We used a machine-learned model to estimate what the named method would give for every value below; these are not calculations or measurements. Some random noise has been added.

Modelling the dopant-decorated vacancy SV in diamond cubic Si (Fd-3m) with O at an interstitial site attached (remark: all defects neutral) with ML-estimated HSE06, one finds that the interstitial trapping energy is about 2.01 eV.
With the ML-estimated HSE06 functional, the cluster binding energy (isolated neutral vacancy and dopants minus the neutral cluster) for a monovacancy with two As and one Ge substituted in its first shell in Si works out to about 3.9 eV.
Next is an interstitial Co atom attached to a vacancy decorated with two Se on adjacent substitutional sites in diamond cubic Si (Fd-3m), where ML-estimated HSE06 puts the trapping energy (energy released when the neutral cluster binds one more neutral interstitial) at 2.7 eV.
Question: For C on Ge's site next to interstitial F in zinc-blende SiGe (F-43m, an ordered alloy), what is the binding energy (positive if they attract) (between neutral defects) in ML-estimated HSE06? Answer: 0.79 eV.
This section concerns interstitial Ni adjacent to interstitial S in zinc blende Si₀.₅Ge₀.₅ (compositionally ordered alloy), whose binding energy (positive if they attract) (between neutral defects) in ML-estimated HSE06 is 1.6 eV.
System: the Cl interstitial held at a complex of one vacancy and three Zn on adjoining lattice sites in diamond cubic Si (Fd-3m); functional: ML-estimated HSE06; attachment energy (one extra neutral interstitial joining a neutral cluster, positive if bound): 5.16 eV.
Next is a monovacancy with one Te and two N substituted in its first shell in diamond cubic Si (Fd-3m), where ML-estimated HSE06 puts the total complex binding energy (summed formation energies of the neutral constituents minus that of the neutral cluster) at 7.5 eV.
Going by ML-estimated HSE06, the Eb (neutral defects, isolated defects minus complex) for the (Niᵢ + Pdᵢ) complex in diamond cubic Si (Fd-3m) should be about 1.3 eV.
Our ML-estimated HSE06 estimate of the E_bind (neutral defects, positive means attraction) for the Co_Ge–Co_i center in zinc-blende Si0.5Ge0.5 (alloy in an ordered configuration) is about 1.60 eV.
We consider substitutional antimony on the silicon site adjacent to substitutional bismuth on the silicon site in zinc-blende Si0.5Ge0.5 (ordered mixed crystal), for which the ML-estimated HSE06 pairing energy (neutral defects, energy cost of separating the pair) is 0.4 eV.
